Estimated by a model fitted to DFT

4H-SiC, substitutional Na impurity at the Si site adjacent to a substitutional Ge impurity at the C site (Na(Si)–Ge(C)) by ML-predicted HSE06 -> pair binding energy (energy cost of separating the pair) for EF at midgap 0.98 eV